formula & space group & method & spin-splitting parameter α of the conduction band [eV Å] \\
\hline
MgIn2TiO6 & R3, #146 & ML-r2SCAN with spin–orbit coupling & 0.059 \\
Cs3GdSb2O6 & P-3m1, #164 & ML-r2SCAN with spin–orbit coupling & 0.000 \\